Estimates from a network trained on simulations for possibly hypothetical materials.

## Na2Cd3(As2O7)2 (P-1)
ML-HSE06 results
predicted band gap: 4.10 eV

## Sr3Ge11 (Immm), Ge and Sr on each other's sites, charge: 0
ML-r²SCAN results
energy to exchange two nearby atoms: 1.78 eV

## a-SnO$_{2}$–MgO–In$_{2}$O$_{3}$–ZnO (35.4 mol% SnO$_{2}$, 34.3 mol% MgO, 10.5 mol% In$_{2}$O$_{3}$, 19.9 mol% ZnO)
ML-r2SCAN+rVV10 results
remark: a learned potential made the glass
Young's modulus: 120 GPa

## tetragonal manganese zinc selenide (Mn$_{4}$Zn$_{5}$Se$_{15}$) (P4/mmm)
ML-r²SCAN results
bulk modulus: 45.3 GPa

## tetragonal barium strontium magnesium oxide (BaSrMgO$_{3}$) (I4/mmm), barium vacancy migration, ion charge: 2, path: the easiest
ML-HSE06 on a learned potential's paths results
migration barrier: 1.89 eV

## trigonal MgBi$_{2}$ intermetallic (P$\bar{3}$m1)
ML-r2SCAN+rVV10 results
remark: without LO-TO splitting
highest zone-center phonon: 196 cm⁻¹

## orthorhombic Cu$_{6}$Ga$_{6}$Sn intermetallic (Immm), (0 1 1)-oriented surface
ML-r²SCAN results
work function: 4.42 eV

## orthorhombic rubidium nickel platinum sulfide (Rb$_{2}$NiPt$_{2}$S$_{4}$) (Fmmm)
ML-r2SCAN+rVV10 results
hole mass: 2.17 m_e

## tetragonal TaO$_{2}$(110)/TiO$_{2}$(110) (P4$_{2}$/mnm) stack
ML-r2SCAN+rVV10 results
remark: this method failed a lab check
work of separation: 1.58 J/m²

## a-Ga$_{66}$Sb$_{5}$Se$_{29}$ (at.%)
ML-r2SCAN+D3 results
remark: a learned potential made the glass
formation energy: -0.35 eV/atom

## tetragonal PrOBr (P4/nmm)
ML-GW (G0W0@r2SCAN) results
remark: 4f levels left out
predicted band gap: 6.54 eV

## tetragonal copper cobalt tin selenide (Cu$_{2}$CoSnSe$_{4}$) (I$\bar{4}$2m)
ML-r²SCAN results
shear modulus: 26.8 GPa

## YGe on ZnO(000-1)
ML-r²SCAN results
interface energy: -4.88 J/m²

## amorphous In53Ni47 oxide
ML-r2SCAN+rVV10 results
remark: a learned potential made the glass
Young's modulus: 105 GPa

## a-SiO$_{2}$/(Ca,Pb)O$_{x}$/a-HfO$_{2}$ (Ca:Pb = 75:25 in the interlayer)
ML-r²SCAN results
remark: a learned potential made the glass; this method failed a lab check; the HfO2 is largely crystalline
threshold shift: -0.905 V

## Sc4PtAl3 (P4/mmm)
ML-r²SCAN results
plasma frequency: 3.36 eV

## trigonal Cu$_{2}$NiPt intermetallic (P$\bar{3}$m1), (01$\bar{1}$2)-oriented surface
ML-r²SCAN results
surface energy: 1.79 J/m²

## ZrZn contact on 3C-SiC(110)
ML-r2SCAN with HSE06 band edges results
remark: this method failed a lab check
electron barrier: 0.48 eV

## cubic yttrium magnesium nitride (Y$_{3}$MgN) (Pm$\bar{3}$m)
ML-r2SCAN+rVV10 results
formation energy: -0.83 eV per atom

## AgBS2 (Pna21)
ML-r²SCAN results
shear modulus: 33.5 GPa

## bilayer Ag$_{2}$S
ML-r2SCAN+rVV10 results
remark: this method failed a lab check
work of separation: 0.380 J/m²

## orthorhombic TaSO (Pnma), oxygen vacancy migration, ion charge: -2, path: the easiest
ML-r2SCAN+U on a learned potential's paths results
migration barrier: 1.35 eV

## orthorhombic Zr$_{5}$Ge$_{2}$Sb$_{2}$ (Cmce)
ML-r²SCAN results
shear modulus: 54 GPa

## Ge8Ir9Pt (Amm2), (010) surface
ML-r²SCAN results
surface energy: 1.74 J/m²